Estimated by a model fitted to DFT

With ML-estimated HSE06, we obtain for the nearest-neighbour configuration of Na on the Ge sublattice and one Mg atom in place of a host Ge atom in SiGe, ordered as zinc blende (the real alloy is random) a reaction energy gain for Mg_Ge(0) + Na_Ge(0) → Mg_Ge–Na_Ge(0) of 1.14 eV.
Calculations on H at an interstitial site directly beside a single Fe interstitial in c-Si with ML-predicted HSE06 (remark: shallow levels aren't counted) yield a (+1/0) level measured from the valence band maximum of 0.05 eV.
With ML-predicted HSE06, we obtain for the nearest-neighbour configuration of Si at a site normally held by Hf and a single Mn interstitial in monoclinic HfO2 (P21/c) an energy lowering upon pairing, Si_Hf(0) + Mn_i(+2) → Si_Hf–Mn_i(+2) of 1.55 eV.
Calculations on La in interstitial configuration in charge state +3 in Sc2O3 (Ia-3) (bixbyite) with ML-predicted HSE06 yield a migration barrier of 2.36 eV.
With ML-HSE06, we obtain for the first-neighbour pair formed by Sr substituting for Ti and substitutional Ga on the Ti site in anatase TiO2 (remark: shallow levels aren't counted) a thermodynamic charge transition level (0/-1) from the valence band of 0.97 eV.
With ML-predicted HSE06, we obtain for Ge on Ga's site next to interstitial H in zinc-blende GaAs (F-43m) (remark: shallow levels aren't counted) a +2/0 charge-state transition energy above the VBM of 0.37 eV.
Calculations on the Al_Zr-F_i complex in Hf0.5Zr0.5O2 in hafnia's polar orthorhombic form, with Hf and Zr in alternate (001) planes with surrogate HSE06 yield a binding energy of the -2 complex of 0.19 eV.
With ML-HSE06, we obtain for Be occupying one Zn site and As occupying one Zn site on neighbouring sites in wurtzite ZnO a binding energy at E_F = the conduction band's bottom of 0.22 eV.
Calculations on Ge on the Rh site paired with a Rh vacancy in Rh (fcc) with ML-r2SCAN yield a long-range migration barrier of 1.56 eV.
With ML-predicted HSE06, we obtain for the 1NN complex of a single H interstitial with a single Sr atom replacing Si in hafnon, HfSiO4 (remark: shallow levels aren't counted) a ε(+1/0) − E_V of 1.7 eV.
With ML-predicted HSE06, we obtain for the Ca_Zr-Re_Zr pair in zircon-type ZrSiO4 a binding energy of the +3 complex of 0 eV.
With surrogate HSE06, we obtain for Fe on the Sn site next to a La_Sn substitution in rutile SnO2 a complex binding energy with E_F at mid-gap of 0.43 eV.
With surrogate HSE06, we obtain for Be replacing a Si atom paired with substitutional Ga on the Si sublattice in 3C-SiC (F-43m) (remark: shallow levels aren't counted) a 0/-1 thermodynamic level (from VBM) of 0.37 eV.
With surrogate HSE06, we obtain for the 1NN complex of the Zn monovacancy with interstitial Cu in sphalerite (ZnS) (remark: shallow levels aren't counted) a +2/+1 charge-state transition energy above the VBM of 0.06 eV.
With estimated HSE06, we obtain for the C_Ga-Re_Ga complex in beta-Ga2O3 (C2/m) (remark: shallow levels aren't counted) a E_C − ε(+2/+1) of 0.97 eV.
With ML-predicted HSE06, we obtain for the nearest-neighbour configuration of an empty Al lattice site and N on the As sublattice in zinc-blende AlAs (F-43m) (remark: shallow levels aren't counted) a thermodynamic -2/-3 level above the valence band of 1.43 eV.
With ML-HSE06, we obtain for B on Al's site next to interstitial Ni in wurtzite AlN (remark: shallow levels aren't counted) a thermodynamic charge transition level (0/-1) from the valence band of 5.36 eV.
With surrogate HSE06, we obtain for a nearest-neighbor pair of a sodium interstitial and substitutional nitrogen on the gallium sublattice in hexagonal GaN a complex binding energy for total charge +1 of 0.84 eV.
Calculations on Y on the Al sublattice next to a single Zr atom replacing Al in α-Al2O3 with ML-HSE06 yield a binding energy at E_F = mid-gap of 0.19 eV.
Calculations on the Ga_Be-La_Be complex in wurtzite BeO with surrogate HSE06 (remark: shallow levels aren't counted) yield a E(+2/0) − E_VBM of 6.4 eV.
Calculations on Ge atom at an interstitial site with charge +4 in fluorite CaF2 with ML-HSE06 yield a hopping barrier for long-range diffusion of 2.41 eV.
Calculations on the 1NN complex of Hf on the B sublattice with Sc substituting for B in bulk hexagonal BN with surrogate HSE06 (remark: shallow levels aren't counted) yield an energy of the -1/-2 transition above the valence band top of 5.54 eV.
With ML-predicted HSE06, we obtain for a Br_Ge substitution paired with an In_Ge substitution in germanium a binding energy (positive if they attract) (Br_Ge(+1) + In_Ge(-1) → Br_Ge–In_Ge(0)) of 1.07 eV.
Calculations on In on the C sublattice immediately neighbouring a single Mn atom replacing C in diamond with surrogate HSE06 yield an equilibrium binding energy at the conduction band's bottom of 0.21 eV.
Calculations on Zn occupying one Si site as a nearest neighbour of Cl at an interstitial site in sinoite (Si2N2O) with ML-estimated HSE06 yield a binding energy for E_F pinned at the conduction band's bottom of -0.79 eV.
Calculations on mobile interstitial Ge, q = +2 in CdTe (zinc-blende) with ML-r2SCAN yield an energy barrier for diffusion (excluding formation) of 0.79 eV.
With ML-predicted HSE06, we obtain for Fe in place of one Si atom next to Sc replacing a Si atom in α-quartz SiO2 (P3221) (remark: shallow levels aren't counted) a ε(-1/-2) referenced to the valence band edge of 3.68 eV.
Calculations on a tin atom occupying a germanium site paired with interstitial copper in rutile GeO2 with estimated HSE06 yield a fixed-charge binding energy (q = +3) of -0.07 eV.
Calculations on a nearest-neighbor pair of a N_i interstitial and Mo at an In site in bixbyite In2O3 with ML-HSE06 yield a charge-neutral pair binding energy of 1.88 eV.
Calculations on interstitially diffusing Ni in the +1 charge state in GaP (zinc-blende) with ML-r2SCAN yield an energy barrier for diffusion (excluding formation) of 0.39 eV.
With ML-estimated HSE06, we obtain for the Sn_Mo-V_Mo pair in 2H-MoS2 (P63/mmc) an energy lowering upon pairing, Sn_Mo(-1) + v_Mo(-1) → Sn_Mo–v_Mo(-2) of 0.76 eV.
Calculations on mobile interstitial Pt with charge 0 in InP (F-43m) (zinc-blende) with ML-estimated r2SCAN yield a migration barrier of 0.75 eV.